Estimated by a model fitted to DFT

tetragonal CdZnTe2(100) [zincblende (110)]/cubic CuI(100) interface / surrogate r2SCAN+rVV10 / work of separation 0.3 J/m²
trigonal Ta2C(0001)/cubic LaMg2(111) interface / surrogate r2SCAN+rVV10 / work of separation 3.2 J/m²